Estimates for ideal, clean interfaces

With ML-r²SCAN+rVV10, we obtain for F-43m AlSb(110) on R-3m RbTbSe2(10-14) a work of separation of 0.45 J m⁻².